Estimated by a model fitted to DFT

With estimated HSE06, we obtain for a vacancy left by a missing In atom and substitutional Nb on the Zn site on neighbouring sites in InGaZnO4 (P2/m) (an ordered alloy) a binding energy (positive if they attract) (Fermi level at mid-gap) of 3.17 eV.

Calculations on a complex of a N vacancy and interstitial Ni in orthorhombic Si2N2O with ML-predicted HSE06 yield a binding energy for v_N(-1) + Ni_i(0) → v_N–Ni_i(-1) of 1.84 eV.

With estimated HSE06, we obtain for one Be atom in an interstitial position with a single Au atom replacing C as its nearest neighbour in 4H-SiC a binding energy evaluated at the conduction band's bottom of 1.91 eV.

With surrogate HSE06, we obtain for the Lu_Al-V_Al complex in wurtzite AlN (P63mc) a binding energy when E_F lies at the conduction band's bottom of 0.59 eV.

With estimated HSE06, we obtain for the nearest-neighbour pair of substitutional P on the Si site and the Lu-on-Si substitution in silicon a neutral binding energy of 1.76 eV.

With surrogate HSE06, we obtain for the Al_Ga substitutional defect next to the N_As substitutional defect in zinc-blende GaAs a binding energy (Fermi level at the conduction band's bottom) of 0.27 eV.

Calculations on niobium in place of one gallium atom paired with substitutional yttrium on the gallium sublattice in wurtzite GaN with estimated HSE06 yield a pair binding energy (Nb_Ga(0) + Y_Ga(0) → Nb_Ga–Y_Ga(0)) of 0.21 eV.

Calculations on Be in place of one Ge atom paired with a Cu interstitial in diamond-cubic Ge (Fd-3m) with estimated HSE06 yield a binding energy when E_F lies at the valence band's top of 0.77 eV.

Calculations on the Si vacancy directly beside Ca occupying one Si site in beta-Si3N4 with surrogate HSE06 yield a fixed-charge binding energy (q = -5) of -1.19 eV.

With estimated hybrid DFT (HSE06), we obtain for the complex formed by a vanadium interstitial and a N interstitial in sapphire (alumina) a binding energy (positive if they attract) (N_i(-1) + vanadium_i(-1) → N_i–vanadium_i(-2)) of 0.67 eV.

Calculations on the O_C-C_i pair in cubic diamond (C) with ML-HSE06 yield a binding energy (positive if they attract) (O_C(0) + C_i(0) → O_C–C_i(0)) of 5.34 eV.

With ML-estimated HSE06, we obtain for one C atom in place of a host B atom in the first coordination shell of interstitial Cu in bulk hexagonal BN a charge-conserving binding energy for C_B(+1) + Cu_i(+1) → C_B–Cu_i(+2) of -1.04 eV.